Estimated by a model fitted to DFT

4H-SiC, nearest-neighbour configuration of Be on the Si sublattice and S at a site normally held by Si
functional: ML-estimated HSE06
stabilization energy of the pair in Be_Si(-2) + S_Si(+2) → Be_Si–S_Si(0): 2.11 eV

ferroelectric orthorhombic HfO2, F atom occupying an O site paired with an extra, interstitial Cr atom
functional: ML-predicted HSE06
complex binding energy with E_F at the host's own trapped hole's level: -0.65 eV